These calculated values have been blurred a little, so none is exact

{"formula": "baddeleyite-type hafnium dioxide", "case": "Ca(Hf)-Ti(Hf) complex", "xc": "approximate HSE06 hybrid DFT", "remark": "the host may rearrange around Ca_Hf–Ti_Hf(+2); the host may rearrange around Ca_Hf(0)", "E_bind for (Ca(Hf)-Ti(Hf))^2+ formed from Ca(Hf)^0 + Ti(Hf)^+ + h⁺ (energy released on pairing) [eV]": 0.79}